Approximate values from a learned model for known or invented materials (not first-principles results)

## Zn2AlPN4 (space group Pc), (101) surface
ML-r2SCAN+rVV10 results
ionization potential: 5.21 eV

## Ca3Cu2P4O13 (space group P2/m), Ca migration by the vacancy mechanism, charge: 2, path: the easiest
ML-r2SCAN+U on a learned potential's paths results
migration barrier: 1.46 eV

## InGeF₇ (space group P2₁, no. 4)
ML-r2SCAN results
predicted band gap: 4.29 eV

## PtSc₂ZrO₆ (space group Cmmm, no. 65)
ML-r2SCAN+D4 results
bulk modulus: 200 GPa

## amorphous SiO2/HfO2 with an oxide layer of 50% Li and 50% Ti
ML-r2SCAN results
remark: a learned potential made the glass; this method failed a lab check; the HfO2 is largely crystalline
threshold shift: -0.628 V

## a-(MgO)₀.₆₁₈(SiO₂)₀.₂₅₈(Al₂O₃)₀.₁₂₄
ML-HSE06 results
remark: a learned potential made the glass
predicted gap with tail states: 5.02 eV

## Al (space group Fm-3m), dilute Ba solute
ML-r2SCAN results
heat of solution from its element: 3.25 eV

## Mo3Os on Ge(110)
ML-r2SCAN with HSE06 band edges results
remark: this method failed a lab check
electron barrier: 0.56 eV

## Co2Sb3As3 (space group R-3), Co vacancy
ML-r2SCAN with HSE06 band edges results
remark: further charges may be stable
transition level above valence band (0/-1): 0.17 eV

## a-(SiO₂)₀.₈₉₈(SrO)₀.₀₈₂(Al₂O₃)₀.₀₂
ML-r2SCAN results
remark: a learned potential made the glass
static dielectric constant: 4.77

## K₂AgNiF₆ (space group I4/mmm, no. 139)
ML-HSE06 results
electronic permittivity: 3.01

## a-(SiO₂)₀.₅₂(MgO)₀.₂₆(ZrO₂)₀.₂₂
ML-r2SCAN+rVV10 results
remark: a learned potential made the glass
Young's modulus: 92 GPa